# Estimates from a network trained on simulations

Sr7La7CuGe12O43 (space group C2/c) by ML-DFT-r2SCAN => shear modulus 50 GPa